Rough figures, taken from calculations and perturbed at random

## 3C-SiC (F-43m), Al_Si-V_Si complex
approximate HSE06 results
remark: Al_Si–v_Si(+1) can rearrange into a lower defect; Al_Si–v_Si(0) can rearrange into a lower defect; Al_Si–v_Si can rearrange into a lower defect
transition level above valence band (+1/0): -0.2 eV

## monoclinic HfO2, O vacancy directly beside the Y-on-Hf substitution
approximate HSE06 results
complex binding energy with E_F at the conduction band's bottom: -0.24 eV

## α-Al2O3, O vacancy
approximate HSE06 results
transition level for 0/-2 relative to the VBM: 8.11 eV